Machine-learning estimates, not calculations

Be(0001) on WSi2(110) (molybdenum disilicide structure)
functional: ML-r2SCAN+rVV10
remark: this method has passed no lab check, and failed one on pairs that react
separation work: 2.9 J/m²

D03 Fe3Al(100) on top of cubic Fe4N(110)
functional: ML-r2SCAN+rVV10
ideal work of separation (W_sep): 4.5 J/m²

P42/mnm MoO2(100) on Pm-3m LaMg(110)
functional: ML-r2SCAN+rVV10
ideal work of separation (W_sep): 2.7 J/m²

fcc Cu(111) on top of fcc Pt(110)
functional: ML-r2SCAN+rVV10
ideal work of separation (W_sep): 3.9 J/m²

Fm-3m Ag(110) on R-3m Pt3Te4(0001)
functional: ML-r2SCAN+rVV10
ideal work of separation (W_sep): 1.1 J/m²

tetragonal RbAlF4(100) on top of rhombohedral Y6WO12(01-12)
functional: ML-r2SCAN+rVV10
ideal work of separation (W_sep): 1.3 J/m²

Im-3m Ta(100) on C2/m MgMoO4(110)
functional: ML-r2SCAN+rVV10
remark: this method failed a lab check: work of separation
ideal work of separation (W_sep): 2.3 J/m²

cubic Si(100) on top of orthorhombic Sr2In2O5(100)
functional: ML-r2SCAN+rVV10
ideal work of separation (W_sep): 3 J/m²

monoclinic Nb2Se3(10-1) on top of cubic LaSn3(100)
functional: ML-r2SCAN+rVV10
ideal work of separation (W_sep): 1.2 J/m²

orthorhombic Mo2C(010) on top of tetragonal NbP(103)
functional: ML-r2SCAN+rVV10
ideal work of separation (W_sep): 3.7 J/m²

P4/mmm FeNi(100) on Pa-3 MgTe2(110)
functional: ML-r2SCAN+rVV10
remark: this method failed a lab check: work of separation
ideal work of separation (W_sep): 1.9 J/m²

cubic VN(100) on top of fcc Ag(110)
functional: ML-r2SCAN+rVV10
ideal work of separation (W_sep): 1.4 J/m²

cubic HoTe(100) on top of rhombohedral CuGaO2(01-12)
functional: ML-r2SCAN+rVV10
remark: this method failed a lab check: work of separation
ideal work of separation (W_sep): 1.2 J/m²

hexagonal La(0001) on top of cubic LaSb(100)
functional: ML-r2SCAN+rVV10
ideal work of separation (W_sep): 1.5 J/m²

TaN(10-10) [P-62m] on top of ferroelectric orthorhombic HfO2(100)
functional: ML-r2SCAN+rVV10
remark: this method failed a lab check: work of separation
ideal work of separation (W_sep): 3 J/m²

Rh(111) coating on Mo2C(101)
functional: ML-r2SCAN+rVV10
remark: this method has passed no lab check, and failed one on pairs that react
separation work: 4.5 J/m²